Silicon substituting for gallium in ordered In0.5Ga0.5P (I-42d) was studied in ML-HSE06 (remark: further charges may be stable), where its (0/+1) defect level above the top of the valence band equals 1.9 eV.
Within ML-r2SCAN+rVV10 with HSE06 band edges, Sc on Rb's site in RbDyS2 (R-3m) (remark: further charges may be stable; 4f levels left out) is found to have a (0/+1) defect level above the top of the valence band of 2.9 eV.